# Values estimated by a neural network (not simulated directly)

Formula  Space group  Theory  Remark  Estimated band gap [eV]
ordered Mg<sub>0.5</sub>Cd<sub>0.5</sub>S  I-42d, tetragonal  ML-HSE06  -  3.2
Fr<sub>2</sub>SbF<sub>8</sub>  C2/m, monoclinic  ML-HSE06  -  4.2
NaCa<sub>2</sub>BiTi<sub>4</sub>O<sub>12</sub>  Pm, monoclinic  ML-HSE06  -  3.7
BaSm<sub>2</sub>Mn<sub>2</sub>P<sub>4</sub>  I-42d, tetragonal  ML-HSE06  4f levels left out  0.7
TaCoS  I2<sub>1</sub>2<sub>1</sub>2<sub>1</sub>, orthorhombic  ML-HSE06  -  0.1
Al<sub>5</sub>As<sub>3</sub>Te<sub>2</sub>S  Pmm2, orthorhombic  ML-HSE06  -  2.0
Ba<sub>3</sub>P<sub>3</sub>I<sub>2</sub>  Pnma, orthorhombic  ML-HSE06  -  0.4
RaTlIn<sub>6</sub>F<sub>14</sub>  Pca2<sub>1</sub>, orthorhombic  ML-evGW0  -  3.6
CsK<sub>2</sub>Cu<sub>3</sub>P<sub>2</sub>  R-3m, rhombohedral  ML-HSE06  -  1.9
PbLuB<sub>3</sub>Ge<sub>3</sub>O<sub>13</sub>  P6<sub>3</sub>, hexagonal  ML-HSE06  -  5.8
Li2Sb(SO4)2·6H2O  P21/c  an ML model of an optimally tuned hybrid with spin-orbit coupling  -  6.9
Ag3IrPd3SiP6  I222  ML-HSE06  -  0.0